Properties predicted by machine learning

crystal & space group & system & method & remark & result \\
\hline
Na$_{2}$MoO$_{4}$ & Pnma & V$_\text{O}$ (q = 0) defect, μ_O at the O-rich limit & ML-r²SCAN & - & defect formation enthalpy ΔH$_{f}$ 5.09 eV \\
LiVO$_{2}$(IO$_{3}$)$_{2}$(100) & P2$_{1}$/c & - & ML-r²SCAN & - & ionization potential 7.77 eV \\
Mg2Sr3OS4 & R-3 & at 300 K & ML-r2SCAN+rVV10 & - & lattice thermal conductivity κ$_{pure}$ of isotopically pure material 3.18 W/(m·K) \\
AgNpF$_{6}$ & C2/m & - & ML-r2SCAN+rVV10 & - & effective hole mass 4.7 mₑ \\
Hf3Re on amorphous Al2O3 & - & - & ML-r²SCAN & a learned potential made the glass & ideal work of separation with unrelaxed surfaces 3.59 J m-2 \\
Si$_{3}$Se & Cmcm & Br$_\text{Se}$ defect & ML-r2SCAN with HSE06 band edges & further charges may be stable & charge-state transition level (+1/0) referenced to the VBM 0.56 eV \\
Hg$_{0.3125}$Zn$_{0.1875}$Mg$_{0.5}$S$_{0.4375}$Se$_{0.3125}$Te$_{0.25}$/Al$_{0.25}$Ga$_{0.75}$As interface, coherently strained to (001)-oriented In$_{0.8125}$Ga$_{0.1875}$As & - & - & ML-HSE06+SOC & this method failed a lab check & conduction band offset E$_{c}$(Al$_{0.25}$Ga$_{0.75}$As) − E$_{c}$(Hg$_{0.3125}$Zn$_{0.1875}$Mg$_{0.5}$S$_{0.4375}$Se$_{0.3125}$Te$_{0.25}$) 0.08 eV \\
V & Im-3m & dilute Fe solute & ML-r²SCAN & - & enthalpy of dissolution of the solute from its elemental form -0.25 eV \\
V$_{2}$O$_{5}$ & C2/m & N$_\text{O}$ defect & ML-r2SCAN+rVV10 with HSE06 band edges & further charges may be stable & charge-state transition level (+1/0) referenced to the VBM 1.31 eV \\
amorphous Si$_{0.53}$Y$_{0.44}$Ti$_{0.03}$O$_{x}$ & - & - & an ML model of a learned potential & - & mass per unit volume 3.65 g/cm³ \\
NbSi$_{2}$(11$\bar{2}$1)–Ir(111) interface & - & - & ML-r2SCAN+rVV10 & this method failed a lab check & ideal work of separation 4.86 J m-2 \\
PdGa5 on Si(111), with segregated S & - & - & ML-r2SCAN with HSE06 band edges & this method failed a lab check & Schottky barrier Φ$_{n}$ 0.57 eV \\
AgTaF6 & R-3 & interstitial F & ML-r2SCAN with HSE06 band edges & further charges may be stable & charge-state transition level (0/-1) referenced to the VBM 1.62 eV \\
Li4La3MnO12 & Pmc21 & - & ML-r²SCAN & - & electronic dielectric permittivity ε$_{el}$ (r2SCAN meta-GGA) 5.29 \\
HfP$_{2}$(001) & I4$_{1}$/a & - & ML-r2SCAN+D4 & - & work function φ 4.98 eV \\
Hf$_{2}$N$_{2}$S(0001) covered by BeO(10$\bar{1}$0) & - & - & ML-r2SCAN+rVV10 with HSE06 band edges & - & valence band offset E$_{v}$(BeO) − E$_{v}$(Hf$_{2}$N$_{2}$S) -2.86 eV \\